# Properties predicted by machine learning

Calculations on the NbOCl$_2$ homobilayer with ML-r²SCAN+rVV10 (remark: this method failed a lab check) yield a separation work of 0.218 J/m².
Calculations on the (112) BaPb$_3$Ti$_4$O$_{12}$ surface (Im$\bar{3}$m) with ML-r²SCAN+rVV10 yield a surface energy of 1.15 J/m².
Calculations on the V$_2$C/ZnTe(110) contact with ML-r²SCAN yield an interfacial energy of 1.66 J/m².
Calculations on K$_4$Ba$_7$EuBi$_4$I$_8$ (P$\bar{1}$) with ML-r²SCAN+rVV10 yield a bulk modulus B$_0$ of 17.9 GPa.
Calculations on RbMnV4O12 (P21) with ML-r²SCAN+U yield an effective mass of holes of 15.9 m_e.
Calculations on the (100) Hf$_4$SiC$_2$ surface (I$\bar{4}$3m) with ML-r²SCAN yield a meta-GGA (r2SCAN) adsorption energy for *H of -1.25 eV.
With an ML model of a dielectric-dependent hybrid with spin–orbit coupling, we obtain for the β-In$_{0.25}$Al$_{0.75}$GaO$_3$/β-Al$_{0.5}$In$_{0.25}$Ga$_{1.25}$O$_3$ heterojunction grown on β-Al$_{0.5}$Ga$_{1.5}$O$_3$(001) (remark: this method failed a lab check) a conduction band offset (β-Al$_{0.5}$In$_{0.25}$Ga$_{1.25}$O$_3$ relative to β-Al$_{0.75}$In$_{0.25}$GaO$_3$) of -0.25 eV.
With ML-HSE06, we obtain for CaZr2Ti2HgO10 (P2/m) a predicted band-gap energy of 3.90 eV.
With ML-r²SCAN, we obtain for CaGaAlS$_4$ (Ama2) an ion-clamped dielectric constant (r²SCAN) of 4.78.
Calculations on ML BiOBr on a graphite electrode with ML-r²SCAN+rVV10 yield an energy per unit area to separate the interface into unrelaxed slabs of 0.26 J/m².
Calculations on the (010) Ba$_2$Si$_2$AsP$_3$ surface (Pc) with an ML model of the study of adsorption in HSE06 (starting from r²SCAN's structures) yield an E$_{ads}$ of NH$_3$ (HSE06) of -0.86 eV.
With ML-r²SCAN+rVV10, we obtain for Bi$_2$Te$_3$(0001) covered by TmMg(110) (remark: this method failed a lab check) an interface separation energy of 1.71 J/m².
With ML-r²SCAN+rVV10, we obtain for the (111) surface of calcium (Ca) (Fd$\bar{3}$m) an E$_{vac}$ − E$_F$ of 3.09 eV.
Calculations on Mn$_3$Ni$_4$Al (P1) with ML-r²SCAN, from the Fermi surface yield a direction-averaged plasma frequency of 3.53 eV.
Calculations on Gd7ScMo6O30 (P21) with ML-HSE06 yield a predicted band-gap energy of 4.29 eV.
Calculations on a PdAl electrode on amorphous ZrO$_2$ with ML-r²SCAN (remark: a learned potential made the glass) yield a work per unit area to separate the interface without relaxation of 1.76 J/m².